Estimates for ideal, clean interfaces

a film of ScSb(100) [Fm-3m] on Nb(110) [Im-3m] was studied in surrogate r²SCAN+rVV10, where its work of separation W_sep equals 2.45 J m⁻². a film of Ru(0001) [P6_3/mmc] on SiS2(100) [Ibam] was studied in surrogate r²SCAN+rVV10 (remark: this method failed a lab check: work of separation), where its work of separation W_sep equals 2.07 J m⁻². Cmcm ScSi(111) on P63/mmc Tm(0001) was studied in surrogate r²SCAN+rVV10, where its work of separation W_sep equals 2.49 J m⁻². a film of YH2(110) [Fm-3m] on Y2BiO2(103) [I4/mmm] was studied in surrogate r²SCAN+rVV10, where its work of separation W_sep equals 1.38 J m⁻². P4/nmm ZrS(001) on P63/mmc Tc(0001) was studied in surrogate r²SCAN+rVV10, where its work of separation W_sep equals 2.27 J m⁻². a film of Pd2Si(0001) [P-62m] on TaN(11-20) [P-6m2] was studied in surrogate r²SCAN+rVV10, where its work of separation W_sep equals 3.28 J m⁻². Within surrogate r²SCAN+rVV10, a film of Ti2AlN(0001) [P6_3/mmc] on LuMg(111) [Pm-3m] is found to have a work of separation W_sep of 2.79 J m⁻². a film of Cr2AlC(0001) [P6_3/mmc] on Sb2Te2Se(0001) [R-3m] was studied in surrogate r²SCAN+rVV10 (remark: this method failed a lab check: work of separation), where its work of separation W_sep equals 1.92 J m⁻². a film of Pt2Si(100) [I4/mmm] on GeO2(110) [P4_2/mnm] was studied in surrogate r²SCAN+rVV10 (remark: this method failed a lab check: work of separation), where its work of separation W_sep equals 1.04 J m⁻². Within surrogate r²SCAN+rVV10, a film of VN(100) [Fm-3m] on AuSn(10-10) [P6_3/mmc] is found to have a work of separation W_sep of 0.89 J m⁻². Within surrogate r²SCAN+rVV10, a film of IrF3(10-14) [R-3c] on RuIn3(101) [P4_2/mnm] is found to have a work of separation W_sep of 3.2 J m⁻². Within surrogate r²SCAN+rVV10, a film of ZnS(110) [F-43m] on Rb2PtS2(001) [Immm] is found to have a work of separation W_sep of 0.33 J m⁻². a film of Pd(111) [Fm-3m] on PtCoO2(0001) [R-3m] was studied in surrogate r²SCAN+rVV10, where its work of separation W_sep equals 5.17 J m⁻². Within surrogate r²SCAN+rVV10, a film of AuZn(110) [Pm-3m] on LaYO3(001) [Pnma] (remark: this method failed a lab check: work of separation) is found to have a work of separation W_sep of 1.33 J m⁻². a film of NdGa2(10-12) [P6/mmm] on Zr2Si(211) [I4/mcm] was studied in surrogate r²SCAN+rVV10, where its work of separation W_sep equals 2.69 J m⁻². a film of ZrO2(100) [Pca2_1] on LiZnN(110) [F-43m] was studied in surrogate r²SCAN+rVV10, where its work of separation W_sep equals 1.33 J m⁻². a film of TiAl(110) [P4/mmm] on NaN3(01-12) [R-3m] was studied in surrogate r²SCAN+rVV10 (remark: this method failed a lab check: work of separation), where its work of separation W_sep equals 0.71 J m⁻². Im-3m W(100) on P4/mmm TiAl(001) was studied in surrogate r²SCAN+rVV10, where its work of separation W_sep equals 5.55 J m⁻². Within surrogate r²SCAN+rVV10, a film of ScPO4(110) [I4_1/amd] on Zn2V2O7(110) [C2/m] is found to have a work of separation W_sep of 0.68 J m⁻². a film of Sr2Ta2O7(010) [Cmcm] on Bi2O2Se(103) [I4/mmm] was studied in surrogate r²SCAN+rVV10, where its work of separation W_sep equals 0.63 J m⁻². a film of Co2FeAl(111) [Fm-3m] on SnS(100) [Pnma] was studied in surrogate r²SCAN+rVV10 (remark: this method failed a lab check: work of separation), where its work of separation W_sep equals 1.8 J m⁻². Pm-3m PbTiO3(100) on R-3 La4Ti3O12(0001) was studied in surrogate r²SCAN+rVV10, where its work of separation W_sep equals 1.4 J m⁻². a film of ZrSi(001) [Cmcm] on YTaO4(010) [P2/c] was studied in surrogate r²SCAN+rVV10 (remark: this method failed a lab check: work of separation), where its work of separation W_sep equals 1.38 J m⁻². Pmmn CuTe(001) on Im-3m Fe(110) was studied in surrogate r²SCAN+rVV10, where its work of separation W_sep equals 1.5 J m⁻². Within surrogate r²SCAN+rVV10, Pm-3m LaPb3(100) on Cmcm Ca3VN3(100) (remark: this method failed a lab check: work of separation) is found to have a work of separation W_sep of 0.83 J m⁻². Within surrogate r²SCAN+rVV10, a film of PtSi(101) [Pnma] on Ba2ZnBi2(011) [Ibam] (remark: this method failed a lab check: work of separation) is found to have a work of separation W_sep of 1.81 J m⁻². Within surrogate r²SCAN+rVV10, a film of GaN(110) [F-43m] on KO(111) [Cmce] is found to have a work of separation W_sep of 0.46 J m⁻². a film of Mg(10-10) [P6_3/mmc] on CaTi2O4(010) [Cmcm] was studied in surrogate r²SCAN+rVV10, where its work of separation W_sep equals 1.7 J m⁻². P-62m TaN(10-10) on I4/m Ba2CaWO6(101) was studied in surrogate r²SCAN+rVV10 (remark: this method failed a lab check: work of separation), where its work of separation W_sep equals 2.82 J m⁻². Within surrogate r²SCAN+rVV10, a film of Pt(111) [Fm-3m] on Sc5Ge3(10-10) [P6_3/mcm] is found to have a work of separation W_sep of 4.93 J m⁻². Within surrogate r²SCAN+rVV10, a film of RbTmO2(10-14) [R-3m] on Ba2TiO4(10-1) [P2_1/c] is found to have a work of separation W_sep of 0.92 J m⁻². a film of Ag(110) [Fm-3m] on Ba2ZnN2(101) [I4/mmm] was studied in surrogate r²SCAN+rVV10 (remark: this method failed a lab check: work of separation), where its work of separation W_sep equals 1.02 J m⁻².